At the ML-r2SCAN with HSE06 band edges level, Al on Si's site in Mg2Si2AsP3 (C2) (remark: further charges may be stable) shows an ε(-/0) − E$_{v}$ of 0.1 eV.
According to ML-r2SCAN+rVV10 with HSE06 band edges, C on Sb's site in Ba2AgSb (Fm-3m) (remark: further charges may be stable) has an ε(-/0) − E$_{v}$ of 0.2 eV.
At the ML-hybrid DFT (HSE06) level, $\mathrm{Cl_{S}}$ in CuBS$_{2}$ (I-42d) (remark: further charges may be stable) shows an ε(-/0) − E$_{v}$ of 2.4 eV.
According to ML-hybrid DFT (HSE06), $\mathrm{P_{S}}$ in NpRhBa$_{2}$S$_{6}$ (C2/m) (remark: further charges may be stable) has an ε(-/0) − E$_{v}$ of 0.8 eV.
At the ML-DD-RSH-CAM level, $\mathrm{Li_{Ca}}$ in Ca$_{5}$Si$_{2}$N$_{6}$ (C2/m) (remark: further charges may be stable) shows an ε(-/0) − E$_{v}$ of 0.8 eV.
According to ML-hybrid DFT (HSE06), Ge on Al's site in CuAlGeSe4 (I-4) (remark: further charges may be stable) has an ε(-/0) − E$_{v}$ of 1.6 eV.
According to ML-r2SCAN with HSE06 band edges, $\mathrm{O_{i}}$ in WSrO$_{4}$ (I4$_{1}$/a) (remark: further charges may be stable) has an ε(-/0) − E$_{v}$ of 3.2 eV.
At the ML-r2SCAN with HSE06 band edges level, $\mathrm{Si_{N}}$ in Ga$_{3}$InN$_{4}$ (Cm) (remark: further charges may be stable) shows an ε(-/0) − E$_{v}$ of 1.5 eV.
At the ML-hybrid DFT (HSE06) level, $\mathrm{Mg_{Ga}}$ in GaCa$_{6}$N$_{5}$ (P6$_{3}$/mcm) (remark: further charges may be stable) shows an ε(-/0) − E$_{v}$ of 0.6 eV.
According to ML-r2SCAN+rVV10 with HSE06 band edges, $\mathrm{O_{Br}}$ in Mg$_{2}$BrCl$_{3}$ (R-3m) (remark: further charges may be stable) has an ε(-/0) − E$_{v}$ of 1.9 eV.
According to ML-hybrid DFT (HSE06), a vanadium-for-Ge substitution in Cu$_{2}$BaGeSe$_{4}$ (P3$_{1}$21) (remark: further charges may be stable) has an ε(-/0) − E$_{v}$ of 0.7 eV.
At the ML-r2SCAN with HSE06 band edges level, $\mathrm{C_{O}}$ in BiNdO$_{4}$ (C2/c) (remark: further charges may be stable; 4f levels left out) shows an ε(-/0) − E$_{v}$ of 2.3 eV.
At the ML-r2SCAN+rVV10 with HSE06 band edges level, $\mathrm{N_{Se}}$ in Ge$_{4}$Se$_{3}$S (P-1) (remark: further charges may be stable) shows an ε(-/0) − E$_{v}$ of 0.1 eV.
At the ML-DD-RSH-CAM level, $\mathrm{N_{O}}$ in rhombohedral DyOF (remark: further charges may be stable; 4f levels left out) shows an ε(-/0) − E$_{v}$ of 3.7 eV.
At the ML-r2SCAN with HSE06 band edges level, $\mathrm{Li_{Cd}}$ in Cd$_{2}$Bi$_{2}$O$_{7}$·2H$_{2}$O (P-1) (remark: further charges may be stable) shows an ε(-/0) − E$_{v}$ of 1.0 eV.
According to ML-r2SCAN+rVV10 with HSE06 band edges, $\mathrm{V_{Ag}}$ in AgRbS (Pnma) (remark: further charges may be stable) has an ε(-/0) − E$_{v}$ of 1.0 eV.